# Predictions of a model fitted to DFT for possibly hypothetical materials (not simulated directly)

Compound, Symmetry, Case, Method, Result
TlCuHgSnTe4, I-4, (001) surface, ML-RPBE, E_ads(N) from RPBE 2.15 eV
RhCuSi(101), No. 62, -, an ML model of the study of adsorption in HSE06+D4 (starting from r2SCAN's structures), "Cl* adsorption energy ΔE_ads (hybrid DFT, HSE06+D4) -1.29 eV"